compound, method, remark, work of adhesion Wad for rigid separation [J m-2]
"largely disordered Ba3Fe/amorphous hafnium oxide interface, interfacial oxygen 2 nm⁻²", ML-r2SCAN meta-GGA, a learned potential made the glass, 2.76
"In3Re/amorphous zirconia interface, interfacial oxygen 4.5 nm⁻²", ML-r2SCAN meta-GGA, a learned potential made the glass, 2.03
Sc3Al on amorphous Al2O3, ML-r2SCAN meta-GGA, a learned potential made the glass, 3.87
Nb3Sr/amorphous hafnium silicate interface, ML-r2SCAN meta-GGA, a learned potential made the glass, 2.12